Estimates for ideal, clean interfaces

estimated r2SCAN+rVV10 gives Ir (110) [Fm-3m] on top of MnAs (10-10) [P6₃/mmc] an ideal work of separation (W_sep) of 3.85 J/m^2.
estimated r2SCAN+rVV10 predicts that PtO₂ (100) [Pnnm] on top of SnSe (010) [Cmcm] has an ideal work of separation (W_sep) of 1.83 J/m^2.
estimated r2SCAN+rVV10 predicts that La (0001) [P6₃/mmc] on top of Ag (110) [Fm-3m] has an ideal work of separation (W_sep) of 2.2 J/m^2.
estimated r2SCAN+rVV10 predicts that Li (110) [Im-3m] on top of Au (111) [Fm-3m] has an ideal work of separation (W_sep) of 2.36 J/m^2.
estimated r2SCAN+rVV10 predicts that CaTi₂O₄ (001) [Cmcm] on top of IrO₂ (100) [P4₂/mnm] has an ideal work of separation (W_sep) of 3.17 J/m^2.
estimated r2SCAN+rVV10 gives SrBiO₃ (011) [P2₁/c] on top of ZnGa₂O₄ (111) [Fd-3m] an ideal work of separation (W_sep) of 2.72 J/m^2.
estimated r2SCAN+rVV10 gives MgB₂ (10-10) [P6/mmm] on top of Ti₂InN (10-10) [P6₃/mmc] an ideal work of separation (W_sep) of 3.27 J/m^2.
estimated r2SCAN+rVV10 predicts that Ni₃Sn₄ (100) [C2/m] on top of RbF (100) [Fm-3m] (remark: this method failed a lab check: work of separation) has an ideal work of separation (W_sep) of 0.69 J/m^2.
estimated r2SCAN+rVV10 gives Ba (110) on top of ZrO₂ (001) (tetragonal zirconia type) (remark: this method failed a lab check: a work of adhesion's change between two substrates) a separation work of 1.28 J/m^2.
estimated r2SCAN+rVV10 predicts that V₃Si (100) [Pm-3n] on top of Li₂ZrF₆ (10-10) [P-31m] (remark: this method failed a lab check: work of separation) has an ideal work of separation (W_sep) of 0.77 J/m^2.
estimated r2SCAN+rVV10 gives NaF (100) [Fm-3m] on top of Lu₂Si₂O₇ (010) [C2/m] an ideal work of separation (W_sep) of 0.98 J/m^2.
estimated r2SCAN+rVV10 gives CoGe₂ (201) [Cmce] on top of Rh (110) [Fm-3m] an ideal work of separation (W_sep) of 4.05 J/m^2.
estimated r2SCAN+rVV10 gives R-3 Pd20Te7(11-20) on Im-3m Na(110) an ideal work of separation (W_sep) of 1.46 J/m^2.
estimated r2SCAN+rVV10 predicts that SrCaSn (001) [Pnma] on top of CaCO₃ (0001) [R-3c] has an ideal work of separation (W_sep) of 1.19 J/m^2.
estimated r2SCAN+rVV10 predicts that P63/mmc La(0001) on R-3c InF3(0001) (remark: this method failed a lab check: work of separation) has an ideal work of separation (W_sep) of 4.07 J/m^2.
estimated r2SCAN+rVV10 gives Pm-3m LaPb3(100) on P-6m2 TaN(11-20) an ideal work of separation (W_sep) of 2.62 J/m^2.